The point defect N_{S} in CaLaGa3S7 (space group P21) was studied in ML-HSE06 hybrid DFT (remark: further charges may be stable), where its E(0/−) - E_VBM equals 0.46 eV.
La6Sc2IrRuW2 (space group R-3) was studied in ML-DFT (PBEsol), where its estimated energy band gap equals 0.00 eV.